Within ML-DFT (r2SCAN), VBa$_{2}$ [No. 123] is found to have an ω$_{p}$ of 2.00 eV.

CaAg2 [Imma] was studied in ML-DFT (r2SCAN), where its ω$_{p}$ equals 5.28 eV.

tricobalt nitride (Co$_{3}$N) [No. 59] was studied in ML-DFT (r2SCAN), where its ω$_{p}$ equals 2.53 eV.

Within ML-DFT (r2SCAN), AlZn3Ag [Pnma] is found to have an ω$_{p}$ of 6.14 eV.

MgRh6V4 [P6/mmm] was studied in ML-DFT (r2SCAN), where its ω$_{p}$ equals 2.89 eV.

Within ML-DFT (r2SCAN), Ni$_{3}$Al$_{2}$Si$_{3}$ [No. 162] is found to have an ω$_{p}$ of 5.03 eV.

Within ML-DFT (r2SCAN), YAuGe [No. 189] is found to have an ω$_{p}$ of 1.41 eV.

Within ML-DFT (r2SCAN), HfAl$_{2}$Si [No. 63] is found to have an ω$_{p}$ of 4.22 eV.

Within ML-r²SCAN+rVV10, Sr$_{4}$Y$_{4}$Sn$_{3}$Te$_{3}$P [No. 123] is found to have an ω$_{p}$ of 2.20 eV.

Within ML-DFT (r2SCAN), AgZn$_{6}$Ga [No. 38] is found to have an ω$_{p}$ of 8.14 eV.

Sr5Ga3Fe15Pt3 [Pnna] was studied in ML-DFT (r2SCAN), where its ω$_{p}$ equals 2.18 eV.

Zr$_{3}$IrAl$_{3}$Ti$_{2}$ [No. 189] was studied in ML-DFT (r2SCAN), where its ω$_{p}$ equals 2.32 eV.

Y3Si [I4/mmm] was studied in ML-DFT (r2SCAN), where its ω$_{p}$ equals 2.50 eV.

La$_{4}$RhIn [No. 11] was studied in ML-DFT (r2SCAN), where its ω$_{p}$ equals 2.08 eV.

NaCuSnBi [No. 57] was studied in ML-r²SCAN+rVV10, where its ω$_{p}$ equals 4.55 eV.

SrGe$_{10}$ [No. 191] was studied in ML-DFT (r2SCAN), where its ω$_{p}$ equals 4.26 eV.

Within ML-DFT (r2SCAN), Zn$_{2}$Ni$_{2}$SbPPt$_{8}$ [No. 12] is found to have an ω$_{p}$ of 3.30 eV.

Mg4AuBi [Pmc21] was studied in ML-DFT (r2SCAN), where its ω$_{p}$ equals 3.95 eV.

La$_{2}$Mn$_{2}$Si$_{2}$N [No. 12] was studied in ML-DFT (r2SCAN), where its ω$_{p}$ equals 1.53 eV.

Within ML-DFT (r2SCAN), Ca2Mg4Cu3Si2Ge4 [P21/c] is found to have an ω$_{p}$ of 3.33 eV.

Pd2CeSi2 [I4/mmm, No. 139] was studied in ML-DFT (r2SCAN), where its ω$_{p}$ equals 3.90 eV.

Within ML-DFT (r2SCAN), Lu$_{3}$O [No. 164] is found to have a r2SCAN plasma frequency of 2.16 eV.

Zr$_{2}$Ga [No. 139] was studied in ML-DFT (r2SCAN), where its ω$_{p}$ equals 4.32 eV.

Mg$_{4}$Ni$_{2}$GaAl [No. 187] was studied in ML-DFT (r2SCAN), where its ω$_{p}$ equals 5.41 eV.

La$_{6}$Ge$_{3}$TeSe$_{2}$ [No. 12] was studied in ML-r²SCAN+rVV10, where its ω$_{p}$ equals 1.13 eV.

Y3Ni12Ga [F-43m] was studied in ML-DFT (r2SCAN), where its ω$_{p}$ equals 2.38 eV.

In$_{7}$Sn$_{2}$Bi$_{3}$ [No. 10] was studied in ML-r²SCAN+rVV10, where its ω$_{p}$ equals 5.89 eV.

MgMnRh$_{2}$C [No. 123] was studied in ML-DFT (r2SCAN), where its ω$_{p}$ equals 3.20 eV.

YAu$_{6}$Zn$_{6}$ [No. 71] was studied in ML-DFT (r2SCAN), where its ω$_{p}$ equals 5.10 eV.

Within ML-DFT (r2SCAN), TaTiGa4Si9C [P3m1] is found to have an ω$_{p}$ of 2.89 eV.

Within ML-DFT (r2SCAN), YCo$_{3}$Si$_{7}$ [No. 99] is found to have an ω$_{p}$ of 2.79 eV.

tetragonal molybdenum nickel boride was studied in ML-DFT (r2SCAN), where its ω$_{p}$ equals 3.55 eV.